Rough figures, taken from calculations and perturbed at random

monoclinic HfO2 in P21/c, single Nb atom replacing Hf adjacent to F substituting for O by approximate HSE06 (remark: some electrons of F_O–Nb_Hf(-3) may be the host's own) → binding energy (positive if they attract) (F_O(-1) + Nb_Hf(-1) + e⁻ → F_O–Nb_Hf(-3)) 0.32 eV
cubic BAs in F-43m, Si at a site normally held by B and the B monovacancy on neighbouring sites by approximate HSE06 → binding energy (positive if they attract) (Si_B(+1) + v_B(-2) → Si_B–v_B(-1)) 1.31 eV